Surrogate-model predictions

rhombohedral LaAlO3(11-20)/Ar(110) | surrogate r2SCAN+rVV10 | work of separation W_sep 0.2 J m-2
Au(110)/CuAl(001) | surrogate r2SCAN+rVV10 | work of separation W_sep 2.8 J m-2
HoRh(110)/hexagonal BN(0001) | surrogate r2SCAN+rVV10 (remark: this method failed a lab check: work of separation) | work of separation W_sep 0.5 J m-2
TmMg(100)/ZrGe(110) | surrogate r2SCAN+rVV10 | work of separation W_sep 2.6 J m-2
Pnma CsPbBr3(010) on P4/nmm PbClF(001) | surrogate r2SCAN+rVV10 | work of separation W_sep 0.3 J m-2
Ag(110)/SiSe2(010) | surrogate r2SCAN+rVV10 (remark: this method failed a lab check: work of separation) | work of separation W_sep 0.5 J m-2
P4/nmm LaOF(001) on P4/nmm SmSF(001) | surrogate r2SCAN+rVV10 | work of separation W_sep 1.5 J m-2
Pa-3 CuS2(100) on Im-3m Nb(100) | surrogate r2SCAN+rVV10 | work of separation W_sep 5.1 J m-2
Pt(111)/Co2B(101) | surrogate r2SCAN+rVV10 | work of separation W_sep 4.8 J m-2
YGe(001)/Pb2O3(100) | surrogate r2SCAN+rVV10 (remark: this method failed a lab check: work of separation) | work of separation W_sep 2.2 J m-2
ScAl3(111)/Ti2O(0001) | surrogate r2SCAN+rVV10 | work of separation W_sep 3.9 J m-2
HfSiO4(100)/LiI(110) | surrogate r2SCAN+rVV10 | work of separation W_sep 1.1 J m-2